YZrO3(1 0 0) in C2 was studied in ML-GGA-PBEsol, where its surface energy equals 1.22 J/m2.

ZrRuSi on Ge(110) was studied in ML-r²SCAN, where its interface energy equals 0.87 J/m².

NaAlSi2O6 in C2/c was studied in ML-r²SCAN, where its mean lattice thermal conductivity with one isotope of each element at 300 K by the Boltzmann equation in r2SCAN equals 9.5 W/(m K).

Gd6TeW3S18O2 in C2/c was studied in ML-r²SCAN+U (remark: without LO-TO splitting), where its highest zone-center phonon frequency equals 611 cm-1.

amorphous Ta43Hf33Lu24 oxide was studied in ML-r²SCAN+rVV10 (remark: a learned potential made the glass), where its formation energy equals -3.43 eV/atom.

Within ML-r²SCAN+rVV10 with HSE06 band edges, P-4m2 CdZnTe2 (100) [zincblende (110)] grown on Fd-3m ZnGa2O4 (100) is found to have a valence offset (film less substrate) of 3.28 eV.

Within ML-r²SCAN+rVV10, a neutral Va_{Si} center in SiSbTe2S in Cmc21 (Si-rich regime) is found to have a formation energy of 1.23 eV.

Within ML-r²SCAN+D3, a-S51Sb25Si24 (remark: a learned potential made the glass) is found to have an estimated gap without tail states of 1.92 eV.